Estimates for ideal, clean interfaces

tetragonal YSi₂ (101) on top of ZrGe₂ (010) by ML-r²SCAN+rVV10 -> work of separation (WoS) 2.43 J/m^2